A fitted model's guesses for known or invented materials (not simulated directly).

Within ML-r²SCAN+rVV10 with HSE06 band edges, F-43m GaN(110) covered by Ia-3 Y2O3(110) is found to have a valence offset (film less substrate) of -1.41 eV.
Fm-3m CdO(100) on F-43m AlP(110) was studied in ML-r²SCAN+rVV10 with HSE06 band edges, where its valence offset (film less substrate) equals -1.10 eV.
P63/mmc InGaO3(11-20) covered by P-3m1 Ge2Sb2Te5(0001) was studied in ML-r²SCAN+rVV10 with HSE06 band edges, where its valence offset (film less substrate) equals 1.94 eV.
P63/mmc MoTe2(0001) covered by Fm-3m LiBr(100) was studied in ML-r²SCAN+rVV10 with HSE06 band edges, where its valence offset (film less substrate) equals -1.98 eV.
Cmc21 SrBi2Ta2S9(100) covered by Fd-3m Ge(110) was studied in ML-r²SCAN+rVV10 with HSE06 band edges, where its valence offset (film less substrate) equals 1.46 eV.
I4mm Pb2ZrTiO6(110) [perovskite (100)] covered by Fm-3m PbSe(100) was studied in ML-r²SCAN+rVV10 with HSE06 band edges, where its valence offset (film less substrate) equals 1.95 eV.
Within ML-r²SCAN+rVV10 with HSE06 band edges, I-43m Ca4Al6O13(100) covered by P-4m2 InGaSb2(100) [zincblende (110)] is found to have a valence offset (film less substrate) of 3.07 eV.
Within ML-r²SCAN+rVV10 with HSE06 band edges, R-3 ZnSnF6(01-12) covered by P-62m SrP(10-10) is found to have a valence offset (film less substrate) of 5.67 eV.
Within ML-r²SCAN+rVV10 with HSE06 band edges, I41/a AgTcO4(001) covered by P42/mnm SnO2(100) is found to have a valence offset (film less substrate) of -0.70 eV.
Cmc21 ZrGeTe4(010) covered by P4/nmm Ba2OTe(001) was studied in ML-r²SCAN+rVV10 with HSE06 band edges, where its valence offset (film less substrate) equals -0.33 eV.
Within ML-r²SCAN+rVV10 with HSE06 band edges, P63/mmc WSe2(0001) covered by I-42d CuGaSe2(103), coincidence cell 2 is found to have a valence offset (film less substrate) of -0.40 eV.
I4/mmm Ba3In2O6(001) on Cmc21 BaMgF4(010) was studied in ML-r²SCAN+rVV10 with HSE06 band edges, where its valence offset (film less substrate) equals 4.28 eV.
Within ML-r²SCAN+rVV10 with HSE06 band edges, I4/mmm CaO2(001) covered by P42/mnm ZnF2(110) is found to have a valence offset (film less substrate) of -3.73 eV.
Within ML-r²SCAN+rVV10 with HSE06 band edges, R-3c InF3(0001) on R-3m KLaO2(0001) is found to have a valence offset (film less substrate) of -5.14 eV.
R-3c Al2O3(0001) on R-3m KPrS2(0001) was studied in ML-r²SCAN+rVV10 with HSE06 band edges (remark: 4f levels left out), where its valence offset (film less substrate) equals -2.20 eV.
P-3m1 PtSe2(0001) covered by Fddd Ag2SeO4(001) was studied in ML-r²SCAN+rVV10 with HSE06 band edges, where its valence offset (film less substrate) equals -1.11 eV.
Within ML-r²SCAN+rVV10 with HSE06 band edges, I41/a CaMoO4(112) covered by P63/mmc LiNbO2(0001) is found to have a valence offset (film less substrate) of 4.47 eV.
P21/c HfO2(10-1) covered by Fm-3m LiCl(100) was studied in ML-r²SCAN+rVV10 with HSE06 band edges, where its valence offset (film less substrate) equals -0.61 eV.
Within ML-r²SCAN+rVV10 with HSE06 band edges, Pm-3m KTaO3(110) covered by R-3m KPrS2(10-14) (remark: 4f levels left out) is found to have a valence offset (film less substrate) of 2.36 eV.
R-3m MgAl2Se4(0001) covered by P42/mmc PtS(110), coincidence cell 2 was studied in ML-r²SCAN+rVV10 with HSE06 band edges, where its valence offset (film less substrate) equals 0.16 eV.
Within ML-r²SCAN+rVV10 with HSE06 band edges, I4/mmm BaO2(110) covered by Cmcm Ta3N5(001), coincidence cell 4 is found to have a valence offset (film less substrate) of 1.18 eV.
Within ML-r²SCAN+rVV10 with HSE06 band edges, P42/mnm SnO2(110) covered by Pnma SrGd2O4(001) (remark: 4f levels left out) is found to have a valence offset (film less substrate) of 1.31 eV.
F-43m ZnSe(110) on Pn-3m Cu2O(111), fit 2 was studied in ML-r²SCAN+rVV10 with HSE06 band edges, where its valence offset (film less substrate) equals -0.54 eV.
Fm-3m Li2S(111) covered by P213 RuSi(100) was studied in ML-r²SCAN+rVV10 with HSE06 band edges, where its valence offset (film less substrate) equals 2.03 eV.
I222 Ag2BaSnSe4(001) on P213 RuGe(100) was studied in ML-r²SCAN+rVV10 with HSE06 band edges, where its valence offset (film less substrate) equals 0.23 eV.
P-3m1 BaMg2Bi2(0001) covered by Fm-3m Li2Te(110) was studied in ML-r²SCAN+rVV10 with HSE06 band edges, where its valence offset (film less substrate) equals -1.79 eV.
P-62m SrAs(10-10) covered by Fm-3m SrF2(111) was studied in ML-r²SCAN+rVV10 with HSE06 band edges, where its valence offset (film less substrate) equals -6.44 eV.
Pmc21 InGaN2(100) [wurtzite (11-20)] covered by P63mc InN(10-10), coincidence cell 2 was studied in ML-r²SCAN+rVV10 with HSE06 band edges, where its valence offset (film less substrate) equals 0.07 eV.
Within ML-r²SCAN+rVV10 with HSE06 band edges, P213 RuSi(110) covered by P21/m Bi2In4S9(100) is found to have a valence offset (film less substrate) of -1.70 eV.
R-3m NaGaSe2(10-14) covered by I4/mmm Ba4As2O(001), coincidence cell 2 was studied in ML-r²SCAN+rVV10 with HSE06 band edges, where its valence offset (film less substrate) equals 1.21 eV.
Within ML-r²SCAN+rVV10 with HSE06 band edges, P42/mnm SnO2(100) covered by I-42d ZnGeP2(100) is found to have a valence offset (film less substrate) of 2.85 eV.
R-3m RbTmS2(10-14) covered by Fm-3m PbS(111) was studied in ML-r²SCAN+rVV10 with HSE06 band edges (remark: 4f levels left out), where its valence offset (film less substrate) equals 1.45 eV.